# Predictions of a model fitted to DFT for materials that may not exist (not first-principles results)

melt-quenched amorphous Ge₈Si₉Sb₂₇Te₅₆ (at.%) by an ML model of a learned potential → specific mass 5.43 g cm⁻³
TiCu2Al on Si(110), with segregated Sn by ML-r2SCAN with HSE06 band edges (remark: this method failed a lab check) → φ_Bn 0.34 eV
film of sodium (110) on zinc metatitanate (101̄4) by ML-r2SCAN+rVV10 (remark: this method failed a lab check) → interfacial work of separation 0.98 J m⁻²
As2 Bi1 Lu2 Ni1 Se3 in P4/mmm, No. 123 by ML-r²SCAN → K_0 77 GPa
CuTiSe2 in P3m1 by ML-HSE06 → predicted VBM–CBM gap 0.79 eV
melt-quenched amorphous Si₀.₄₄Sr₀.₃₆Te₀.₂O₁.₂₁₃N₀.₂₈₅ by ML-r2SCAN+rVV10 (remark: a learned potential made the glass) → formation energy relative to the pure elements -2.47 eV/atom
film of platinum (001) on N-terminated Ti₃AlN (001) by ML-r2SCAN+rVV10 (remark: this method failed a lab check) → interfacial work of separation 4.80 J m⁻²
film of tetragonal ditantalum boride (001) on iron selenide (100) [Fm3̄m] by ML-r2SCAN+rVV10 (remark: this method failed a lab check) → interfacial work of separation 3.39 J m⁻²
interface between ScPt and InGaP₂ (001) by ML-r²SCAN → interface energy per unit area 0.13 J m⁻²
Pr1 Rh1 S3 in Pnma, No. 62, paired S-on-Rh and Rh-on-S antisites, charge: 0 by ML-r2SCAN+rVV10 → ΔE for site exchange of a nearby atom pair 3.95 eV
Mg1 Mo1 O4 in F4̄3m, No. 216, at 300 K by ML-r²SCAN → lattice contribution to thermal conductivity in the isotopically pure limit 2.35 W/m·K
amorphous Sb20Ge27Se53 by ML-r2SCAN+D3 (remark: a learned potential made the glass) → energy of formation (E_form) -0.13 eV/atom